Machine-learning estimates, not calculations

4H-SiC, As_Si-V_Si pair carrying total charge -1 by ML-predicted r2SCAN => rate-limiting migration barrier 3.96 eV
Al2O3, Ni interstitial carrying total charge +1, corundum by ML-predicted HSE06 => migration energy 1.97 eV
CaF2 (Fm-3m), Nb hopping via vacancies, fluorite-type, on Ca's site, paired with a vacancy of Ca, charge +1 by estimated r2SCAN => migration barrier 2.69 eV
ZnSe (F-43m), Au in interstitial configuration in charge state +1, zinc-blende by ML-estimated r2SCAN => migration enthalpy 0.46 eV
ZrN (Fm-3m), As_N bound to a nearest-neighbour N vacancy, rock-salt by ML-r2SCAN => migration barrier 4.44 eV
zinc-blende AlAs, Si_As–V_As pair with charge +2 by ML-predicted HSE06 => activation energy for migration 2.27 eV
tetragonal ZrO2, B_int, q = -1 by ML-predicted r2SCAN => migration barrier 1.62 eV
GaP (F-43m), interstitial Co diffusion, zinc-blende, charge 0 by surrogate HSE06 => migration energy 0.38 eV
zinc-blende ZnTe (F-43m, cubic), diffusion of interstitial vanadium, net charge 0 by ML-predicted r2SCAN => migration barrier 0.68 eV
ZnS, substitutional Cu on the Zn sublattice diffusing with a Zn vacancy, q = -3, zinc-blende by estimated r2SCAN => energy barrier for diffusion (excluding formation) 1.39 eV